{"compound": "AlMg4Ba2Ge3", "space_group": "P-4m2", "method": "ML-DFT (r2SCAN)", "ε_2 at 5 eV excluding the intraband (Drude) term": 5.54}
{"compound": "Mg7Sb", "space_group": "Fm-3m", "method": "ML-DFT (r2SCAN)", "real dielectric function ε_1(633 nm)": -19.2}
{"compound": "Cr2NdGe2", "space_group": "I4/mmm", "method": "ML-DFT (r2SCAN)", "remark": "4f moments left out", "d(log moment)/d(log volume)": 0.75}
{"compound": "Ag2Ca5O8", "space_group": "I4/mmm", "method": "ML-r²SCAN + spin-orbit coupling", "valence-band spin-splitting coefficient α [eV Å]": 0.0000}
{"compound": "Cr2ScTmB2O9", "space_group": "R-3", "method": "ML-r²SCAN+U shifted to the HSE06 gap", "optical birefringence at 589 nm": 0.045}
{"compound": "RhTa5Sc2Ba3", "space_group": "P2_1/m", "method": "ML-DFT (r2SCAN)", "real dielectric function ε_1(633 nm)": 0.0}
{"compound": "AlTeBr7", "space_group": "Pc", "method": "ML-r²SCAN+rVV10", "energy separation between the two lowest conduction bands [eV]": 0.00}
{"compound": "NiLi3O3", "space_group": "R-3m", "method": "ML-r²SCAN+U", "maximum atomic magnetic moment μ_max [μ_B]": 1.33}